Machine-learning estimates, not calculations

- BN (space group F-43m), Si-on-B substitution and the P-on-B substitution side by side: ML-estimated HSE06 association energy for P_B(0) + Si_B(+1) → P_B–Si_B(+1) 0.41 eV